All values below are estimates from a machine-learned model of what the named method would give, not calculations or measurements. Some random noise has been added.

For a single Pd atom replacing Si in the first coordination shell of Ca at a site normally held by Ge in SiGe, ordered as zinc blende (the real alloy is random), the ML-predicted HSE06 defect-pair binding energy (all species neutral, positive for attraction) is 2.11 eV.
Our ML-predicted HSE06 estimate of the overall cluster binding energy (all species neutral, positive when more stable than the fully separated parts) for the MgSiV cluster in Ge is about 1.80 eV.
The pairing energy (isolated neutral defects minus neutral pair, positive if bound) for Ge (Fd-3m) with the O_Ge substitutional defect sitting right next to one Nb atom in an interstitial position, according to ML-predicted HSE06, is 2.8 eV.
For the complex formed when one Co atom in an interstitial position joins the vacancy-dopant cluster Te2V in germanium, the trap binding energy (last interstitial only, all species neutral, positive if trapped) expected from ML-predicted HSE06 is 2.9 eV.
We report the ML-predicted HSE06 interstitial detachment energy (cost of moving the added interstitial far from the cluster, all species neutral) for the defect in germanium made by adding H at an interstitial site to the vacancy-centred Ga2V cluster as about 2.0 eV.
At the ML-predicted HSE06 level, the pair binding strength (energy by which the neutral pair lies below its separate neutral constituents) for SiGe, ordered as zinc blende (the real alloy is random) containing Pd occupying one Si site and one Zn atom in place of a host Si atom as nearest neighbours is about 0.59 eV.
Our ML-predicted HSE06 estimate of the binding energy (separated minus paired, all defects neutral) for interstitial Cu and one Cr atom in place of a host Si atom on neighbouring sites in silicon is about 3.01 eV.
Note that the ML-predicted HSE06 interstitial trapping energy (energy before capture minus energy after, neutral charge states throughout) for one Au atom in an interstitial position added to a cluster of three Se substituted next to a vacancy in Si is 3.3 eV.
The ML-predicted HSE06 prediction for the interstitial binding energy (relative to the existing neutral cluster and a distant neutral interstitial, positive if bound) of the vacancy-dopant cluster P2V in Si (Fd-3m) after capturing an extra Cr atom between lattice sites is about 2.8 eV.
ML-predicted HSE06 predicts the interstitial-to-cluster binding energy for the Ti interstitial added to the dopant-decorated vacancy Sb2V in Ge (remark: all defects neutral) to be 2.0 eV.
If you need the incremental binding energy (separate cluster and interstitial minus the combined complex, all neutral) for a vacancy decorated with two Bi on adjacent substitutional sites in silicon with interstitial Hf attached, ML-predicted HSE06 gives 2.2 eV.
Note that the ML-predicted HSE06 neutral binding energy (referenced to the two isolated neutral defects, positive if pairing is favoured) for SiGe (F-43m) containing the Cd-on-Ge substitution and Ta occupying one Si site as nearest neighbours is 1.4 eV.
With ML-predicted HSE06, the pair stabilization energy (energy saved by combining two neutral defects into a neutral complex) for a defect pair in germanium with a single As atom replacing Ge next to substitutional Cr is about 1.2 eV.
At the ML-predicted HSE06 level, the total cluster binding energy for the vacancy-dopant cluster Al2MgV in germanium (remark: all defects neutral) is 2.3 eV.
For a system consisting of silicon containing Fe at an interstitial site attached to a vacancy whose nearest neighbours include three Al, the ML-predicted HSE06 sequential binding energy (energy with which the preformed neutral cluster holds one further neutral interstitial) is 2.3 eV.
